These calculated values have been blurred a little, so none is exact.

According to approximate r²SCAN+rVV10 with HSE06 band edges, the VBO (CuBr relative to GaN) for a film of cubic CuBr(110) on cubic GaN(110) equals 2.14 eV.
For the S–Cu complex (S_{O}–Cu_{i}) in baddeleyite-type HfO2 (remark: the host may rearrange around S_O–Cu_i(+8); S_O–Cu_i(+8) may not be converged; S_O–Cu_i(+7) may not be converged; the host may rearrange around S_O–Cu_i(+7); a level of S_O–Cu_i may be missing), we find the approximate hybrid DFT (HSE06) transition level ε(7+/8+) measured from the VBM to be about 1.09 eV.
For the barrier to migration along the (0 0 1) plane of interstitial Au diffusion in hexagonal La2O3 (1+ charge state), approximate DFT (r2SCAN) yields 0.45 eV.
Note on a V3Si contact on InP(100) (remark: this method failed a lab check: a barrier's change between two contacts on one III–V crystal; this method failed a lab check: a barrier's change between two nitrides or other such compounds on Si or Ge): Schottky barrier height for electrons with approximate r²SCAN with HSE06 band edges is 0.23 eV.
For the energy with respect to the main interfacial site when replacing silicon in the first atomic layer of Si0.5Ge0.5 for Be in place of Ge or Si at the interface of Si0.5Ge0.5 on Ge(001) (1.55×10¹⁴ per cm²) (remark: the alloy is an ordered stand-in), the approximate DFT (r2SCAN) value is 0.2 eV.
Going by approximate r²SCAN+rVV10 with HSE06 band edges, the CBO (Bi2Te2Se relative to HfNBr) for Bi2Te2Se on HfNBr should be -0.98 eV.
What does approximate hybrid DFT (HSE06) give for the energy to transfer the dopant from the In0.5Al0.5As interior to the interface of Mn substituting for Al, Ga or In at the In0.5Al0.5As/In0.5Ga0.5As(001) interface (1.44×10¹⁴ cm⁻²)? about -0.04 eV.
Going by approximate r²SCAN+rVV10 with HSE06 band edges, the VBO (PtS2 relative to Mo0.5W0.5Se2) for Mo0.5W0.5Se2 on PtS2 (remark: this method failed a lab check: barrier for holes) should be -1.56 eV.
Going by approximate hybrid DFT (HSE06), the binding energy Eb (neutral pair from neutral constituents, isolated defects minus complex) for the Ga–Si complex (Ga_{Zn}–Si_{Zn}) in wurtzite ZnO should be about -1.16 eV.
The entry for In for Si in plane 2 (site 3, with 1 Hf and 4 Si as neighbours) at a contact of amorphous Hf0.50Si0.50 on Si, sample 4 records the approximate r²SCAN (VASP, relaxed, spin orbit: False) electron SBH shift as 0.23 eV.
